Estimated by a model fitted to DFT

Calculations on interstitial Ni paired with interstitial Li (Niᵢ–Liᵢ) in monoclinic zirconium dioxide with surrogate HSE (remark: shallow levels aren't counted) yield a (4+/3+) transition level above the valence band of 0.63 eV. Calculations on Hf on O's site next to Si on Hf's site in monoclinic HfO2 [P21/c] with ML-HSE (remark: shallow levels aren't counted) yield a (0/1−) acceptor level above the valence band of 4.77 eV. Calculations on N on B's site next to a vacancy of B in h-BN [P63/mmc] with ML-HSE (remark: shallow levels aren't counted) yield a (2−/3−) triple acceptor level above the valence band of 5.26 eV. Calculations on interstitial Li paired with interstitial Cu (Liᵢ–Cuᵢ) in silicon with ML-estimated HSE (remark: shallow levels aren't counted) yield a (2+/1+) double donor level above the valence band of 0.6 eV. Calculations on a Ga dopant on a Si site paired with a Co dopant on a C site (GaSi–CoC) in 3C-silicon carbide with ML-predicted HSE (remark: shallow levels aren't counted) yield a (1+/0) donor level above the valence band of 1.15 eV. Calculations on P on Si's site next to interstitial K in alpha-quartz SiO2 [P3221] with ML-HSE (remark: shallow levels aren't counted) yield a (2+/0) transition level above the valence band of 4.36 eV. With ML-predicted HSE, we obtain for an Y dopant on a Ti site paired with an As dopant on an O site (YTi–AsO) in rutile titania (remark: shallow levels aren't counted) a (2+/0) transition level above the valence band of 1.91 eV. Calculations on an In dopant on an Al site paired with a C dopant on an O site (InAl–CO) in α-aluminum oxide [No. 167] with estimated HSE (remark: shallow levels aren't counted) yield a (6+/4+) transition level above the valence band of 0.92 eV. With estimated HSE, we obtain for a Sr dopant on a Ga site paired with a Si dopant on a Ga site (SrGa–SiGa) in monoclinic gallium(III) oxide (remark: shallow levels aren't counted) a (1+/0) donor level above the valence band of 0.68 eV. Calculations on interstitial H paired with an In dopant on an Al site (Hᵢ–In_{Al}) in aluminum nitride with estimated HSE (remark: shallow levels aren't counted) yield a (1+/1−) transition level above the valence band of 3.22 eV. With ML-predicted HSE, we obtain for a Sn dopant on a Ga site paired with a Hf dopant on a Ga site (SnGa–HfGa) in gallium(III) nitride (remark: shallow levels aren't counted) a (2+/1+) double donor level above the valence band of 3.09 eV. Calculations on a N dopant on an O site paired with a Ba dopant on a Zn site (NO–BaZn) in zinc(II) oxide with surrogate HSE (remark: shallow levels aren't counted) yield a (0/1−) acceptor level above the valence band of 1.84 eV.